Machine-learning estimates, not calculations

ML-predicted r²SCAN+rVV10 predicts that F4̄3m ZnTe (110) on R3̄ NiTiO₃ (0001) has a work of separation (WoS) of 0.66 J/m2. ML-predicted r²SCAN+rVV10 gives R-3m KPrO2(10-14) on Pnma GeSe(001) a work of separation (WoS) of 0.49 J/m2. ML-predicted r²SCAN+rVV10 gives Cmc2₁ Sr₂Nb₂O₇ (010) on I4̄2d AgGaS₂ (101) a work of separation (WoS) of 0.39 J/m2. ML-predicted r²SCAN+rVV10 predicts that AgMg (110)/Al₂O₃ (0001) (corundum type) (remark: this method failed a lab check: a work of adhesion's change between two substrates) has an interfacial cleavage energy of 1.12 J/m2. ML-predicted r²SCAN+rVV10 gives P6₃/mmc AuSn (101̄1) on P4₂/nmc HfO₂ (101) (remark: this method failed a lab check: work of separation) a work of separation (WoS) of 0.71 J/m2. ML-predicted r²SCAN+rVV10 gives Pm3̄m LiTl (100) on Pm3̄m TlCl (100) (remark: this method failed a lab check: work of separation) a work of separation (WoS) of 0.48 J/m2. ML-predicted r²SCAN+rVV10 gives P4132 Mo3Al2C(110) on P212121 KAs(001) (remark: this method failed a lab check: work of separation) a work of separation (WoS) of 0.98 J/m2. ML-predicted r²SCAN+rVV10 predicts that Fd3̄m LaPt₂ (111) on Pna2₁ MgSiN₂ (010) (remark: this method failed a lab check: work of separation) has a work of separation (WoS) of 2.04 J/m2.